Neural-network predictions for known or invented materials (not first-principles results):

Task: estimate the ML-HSE06 + SOC result for In0.875Al0.125As0.4375Sb0.5625/GaP0.4375Sb0.5625 on GaAs(001) (remark: this method failed a lab check).
Answer: conduction band offset ΔEc (positive if lower in the first layer) 0.63 eV

Q: What does ML-HSE06 give for KFe₂W₂O₁₀H₃ in C2/m?
A: The high-frequency dielectric constant ε∞ is 3.28.

Q: What does ML-r²SCAN give for a neutral calcium-site vacancy in Ca₃Y₃Te₈ in I4/m (under calcium-rich conditions)?
A: The formation energy is 5.33 eV.

Task: estimate the ML-HSE06 + SOC result for a GaAs/In₀.₃₇₅Al₀.₁₂₅Ga₀.₅P heterostructure (substrate: Ge(110)) (remark: this method failed a lab check).
Answer: valence band offset ΔEv (positive if lower in the second layer) 0.53 eV

Task: estimate the ML model of a dielectric-dependent hybrid + SOC result for a KTaO₃/SrHfO₃ heterostructure (substrate: Ca₀.₅Pb₀.₅Zr₀.₅Hf₀.₅O₃(001)) (remark: this method failed a lab check).
Answer: valence band offset ΔEv (positive if lower in the second layer) 0.42 eV

Q: What does ML-r2SCAN+rVV10 give for Li₂SnSe₂ (121̄) in P2₁/m?
A: The ionization potential (IP) is 4.58 eV.

Task: estimate the ML-r²SCAN result for a (112̄)-oriented surface of Li₆O₂(O₂) in P2/m.
Answer: ionization potential (IP) 3.83 eV

Q: What does ML-r2SCAN+rVV10 give for W₃Se₂S₄ in P3m1?
A: The effective mass of a hole (m*h) is 0.80 m₀.

Task: estimate the ML-r²SCAN result for Ra/S site exchange in Ra₃Sc₂S₆ in I4/mmm (charge: 0).
Answer: formation energy of a close antisite pair 6.10 eV

Task: estimate the ML-r²SCAN result for LaAgIn₅ in P4/mmm.
Answer: resistivity ρ at 300 K 21.6 μΩ·cm

Q: What does ML-r2SCAN+rVV10 with HSE06 band edges give for the AuAl₂(111)/ML MoS₂ contact (remark: this method failed a lab check)?
A: The Schottky barrier height for electrons is 0.49 eV.

Task: estimate the ML model of the study of adsorption in HSE06+D4 (starting from r2SCAN+rVV10's structures) result for the (112) surface of Sr5Mg11In3Ga2 in I4mm.
Answer: adsorption energy of oxygen from HSE06 with the D4 dispersion correction -2.27 eV

Task: estimate the ML-r2SCAN with hybrid band edges result for ML WSe₂ covered by amorphous La₀.₇Ba₀.₃O₁.₁₆N₀.₁₃ (remark: a learned potential made the glass; this method failed a lab check).
Answer: conduction-band offset ΔEc (insulator relative to the semiconductor) 2.30 eV

Task: estimate the ML-r2SCAN+rVV10 result for the R3̄ In₆WO₁₂(112̄0)/F4̄3m SiGe(110) interface (remark: this method failed a lab check).
Answer: ideal work of separation 1.78 J m-2

Q: What does ML-HSE06 + SOC give for a Cd₀.₅₆₂₅Zn₀.₄₃₇₅Se/Al₀.₆₂₅In₀.₃₇₅As heterostructure (substrate: GaAs₀.₁₈₇₅Sb₀.₈₁₂₅(110)) (remark: this method failed a lab check)?
A: The valence band offset ΔEv (positive if lower in the second layer) is -0.69 eV.

Q: What does ML-r2SCAN+rVV10 give for CaCu2F12 in P-4m2?
A: The effective mass of electrons is 1.32 m₀.

Task: estimate the ML-r²SCAN result for La₃Ni₇Ge (221) in Pn3̄m.
Answer: surface energy per unit area 1.17 J m-2

Task: estimate the ML-HSE06 result for PbSiO₄ in I4₁md.
Answer: high-frequency dielectric constant ε∞ 4.60

Q: What does ML-HSE06 give for Fe on Sn's site in ZrNiSn in F-43m (remark: further charges may be stable)?
A: The charge-state transition level (0/-1) referenced to the VBM is 0.15 eV.

Q: What does ML-DD-RSH-CAM with spin-orbit coupling give for Be₂Tl₂IF₁₃ in P1̄?
A: The predicted Eg is 7.62 eV.

Q: What does ML-r²SCAN give for TbGaRhGe₂ in P4/nmm?
A: The heat of formation is -0.72 eV atom⁻¹.

Q: What does ML-r²SCAN give for Zr₂Mg in I4/mmm (remark: without LO-TO splitting)?
A: The highest optical phonon frequency at Γ is 242 cm-1.

Task: estimate the ML-r²SCAN result for KMoO₂ in P1̄ (remark: without LO-TO splitting).
Answer: highest optical phonon frequency at Γ 565 cm-1

Task: estimate the ML-r2SCAN+rVV10 result for a Ca(111)/KBr(110) (rock salt structure) stack (remark: this method failed a lab check).
Answer: ideal work of separation 0.34 J m-2

Q: What does ML-r²SCAN give for Zr₃Al₈C₈Te₂ (0001) in P3̄m1?
A: The WF is 4.66 eV.

Task: estimate the ML-r2SCAN+rVV10 with HSE06 band edges result for R3̄c AlF₃(011̄2)/Pm3̄m BaSnO₃(100).
Answer: valence band offset ΔEv (positive if lower in the substrate) -4.65 eV

Q: What does ML-HSE06 + SOC give for a Ga₀.₈₇₅Al₀.₁₂₅As/In₀.₁₂₅Ga₀.₈₇₅As₀.₆₂₅P₀.₃₇₅ heterostructure (substrate: GaAs₀.₀₆₂₅P₀.₉₃₇₅(110)) (remark: this method failed a lab check)?
A: The conduction band offset ΔEc (positive if lower in the first layer) is 0.00 eV.

Task: estimate the ML-r²SCAN result for SrCaAlSbO₆ (010) in Pc.
Answer: ionization potential (IP) 6.30 eV

Q: What does an ML model of a dielectric-dependent hybrid + SOC give for β-In0.5Ga1.5O3/β-Al0.5In0.5GaO3 on β-Ga2O3(001) (remark: this method failed a lab check)?
A: The valence band offset ΔEv (positive if lower in the second layer) is -0.10 eV.

Q: What does ML-r²SCAN give for RbAg₂As₃Se₆ (101) in Pmmm?
A: The energy of oxygen adsorption with the regularized-restored SCAN (r²SCAN) functional is 1.43 eV.

Task: estimate the ML-r2SCAN+rVV10 result for RbCuGaScS₄ (010) in Pc.
Answer: ionization potential (IP) 4.52 eV

Task: estimate the ML-r²SCAN result for CaAl2SiSe4O2 in P1.
Answer: r2SCAN electronic dielectric constant 4.42